Output of a DFT surrogate for known or invented materials

crystal & space group & method & room-temperature resistivity [μΩ·cm] \\
\hline
SnPt$_{4}$La & F$\bar{4}$3m, No. 216 & ML-PBEsol + spin-orbit coupling & 111 \\
Al$_{2}$Zn$_{3}$Zr & P4/mmm, No. 123 & ML-DFT (r2SCAN) & 13 \\
Zn$_{2}$Pt$_{8}$Nb & C2/m, No. 12 & ML-DFT (r2SCAN) & 48 \\
Zr$_{2}$Hf$_{3}$N$_{4}$ & C2/m, No. 12 & ML-DFT (r2SCAN) & 42 \\
Au$_{6}$Sn$_{2}$AlMg$_{18}$ & Immm, No. 71 & ML-DFT (r2SCAN) & 22 \\
ZnV & Pm$\bar{3}$m, No. 221 & ML-DFT (PBEsol) & 26 \\
Rh$_{2}$Si & Pnma, No. 62 & ML-PBEsol + spin-orbit coupling & 60 \\
Al$_{2}$AgSe$_{4}$ & I$\bar{4}$, No. 82 & ML-DFT (r2SCAN) & 103 \\
Be5Cu6 & Cmmm & ML-DFT (r2SCAN) & 7 \\
Mn7Ge4 & Cm & ML-DFT (r2SCAN) & 144 \\
V$_{5}$B$_{2}$P & I4/mcm, No. 140 & ML-DFT (r2SCAN) & 25 \\
SnPdBa$_{2}$ & R3m, No. 160 & ML-DFT (r2SCAN) & 75 \\
U2GeSiH2 & Amm2 & ML-DFT (r2SCAN) & 69 \\
Nb$_{2}$SrO$_{5}$ & I4/mmm, No. 139 & ML-DFT (PBEsol) & 22 \\
TiCuS$_{3}$ & Pnma, No. 62 & ML-DFT (PBEsol) & 103 \\
CrNbAs & Pnma, No. 62 & ML-DFT (PBEsol) & 77 \\
Ru$_{21}$Ba & P$\bar{6}$2m, No. 189 & ML-PBEsol + spin-orbit coupling & 33 \\
LaSbTe & P4/nmm, No. 129 & ML-DFT (r2SCAN) & 33 \\
Sn$_{3}$SeS$_{2}$ & Immm, No. 71 & ML-DFT (r2SCAN) & 68 \\
Fe$_{9}$Co$_{15}$B$_{10}$Ru$_{6}$ & C2/c, No. 15 & ML-DFT (r2SCAN) & 55 \\
Cu$_{3}$Nb$_{3}$Ca$_{12}$Ba$_{2}$ & I4$_{1}$/amd, No. 141 & ML-DFT (r2SCAN) & 105 \\
Sc5PtCu2 & I4/mcm & ML-DFT (r2SCAN) & 158 \\
Mg$_{2}$Ge (magnesium germanide) & I4/mcm, No. 140 & ML-PBEsol + spin-orbit coupling & 33 \\
Ca2Mg & I4/mmm & ML-PBEsol + spin-orbit coupling & 13 \\